stannite CuZn$_2$GaS$_4$(101) slab, from the bulk band edges
functional: ML-HSE
IP: 6.18 eV

ordered BaSe$_{0.5}$S$_{0.5}$ (R$\bar{3}$m), F$_{S}$ defect
functional: ML-HSE
remark: further charges may be stable
charge-state transition level (1+/0) referenced to the VBM: 2.92 eV